We used a machine-learned model to estimate what the named method would give for every value below; these are not calculations or measurements. Some random noise has been added.

Using surrogate HSE06, we find that the interstitial detachment energy (cost of moving the added interstitial far from the cluster, all species neutral) for Cu at an interstitial site trapped by the vacancy-dopant cluster Zn4V in germanium is 2.18 eV.
Applied to the ZrGe (FeB type)/SiGe(110) interface with the Mo interstitial (remark: an idealized interface), surrogate r2SCAN gives the energy of segregation (dopant at the optimal interface site minus dopant in the semiconductor) as -1.91 eV.
The surrogate HSE06 functional places the pair binding energy (neutral charge states, negative if unbound) for the Nb_i defect paired with Se on a host lattice site at nearest-neighbour distance in Si (Fd-3m) at 0.91 eV.
Property: relaxed work of adhesion; system: TaN-ended TaN(10-11) (tungsten carbide structure) covered first with 1.2e15 atoms/cm² of Mg and then with W(110) (remark: not checked against measurements); surrogate r2SCAN value: about 2.4 J/m2.
In the surrogate r2SCAN description of one B atom in place of a host Si atom sitting between the Ta2C film and the Si(001) surface (remark: an idealized interface), the segregation energy (dopant energy at the best interface site minus that inside the semiconductor) is -0.87 eV.
If surrogate r2SCAN+rVV10 is used for Pb(111) in contact with Sr-ended cubic perovskite-type SrVO3(001) across an interface containing C at an areal density of 2.7 nm^-2 (remark: this method has passed no lab check, and failed one on pairs that react), the resulting work of adhesion (energy per area to part the interface into relaxed surfaces, leaving the impurity where the energy is lower) is 0.79 J/m².
The predicted neutral-state binding energy for substitutional Re on the In site and an extra Ru atom between lattice sites on neighbouring sites in In2O3, using surrogate HSE06, is 0.9 eV.
Within surrogate r2SCAN, the bulk-to-interface segregation energy for Ti at an interstitial site at the buried interface of TiSi2-covered Ge(110) (remark: an idealized interface) comes to -2.9 eV.
For the complex formed when the Cl interstitial joins a vacant site bordered by two Bi in substitutional positions in Si (Fd-3m) (remark: all defects neutral), surrogate HSE06 gives the incremental interstitial binding energy as about 3.5 eV.
Entry for Cr(110) deposited over C at 9.2 atoms per nm² on rock salt-type TiN(110) (remark: not checked against measurements): surrogate r2SCAN work of separation after relaxation = 3.3 J/m².
The surrogate HSE06 binding energy for the 1NN complex of Nb substituting for In with one Ta atom in an interstitial position in bixbyite In2O3 (remark: all defects neutral) is -0.7 eV.
Evaluating the pair binding energy (neutral charge states, negative if unbound) for the nearest-neighbour pair of one Pd atom in place of a host Si atom and interstitial Ta in Si with surrogate HSE06 gives 2.2 eV.
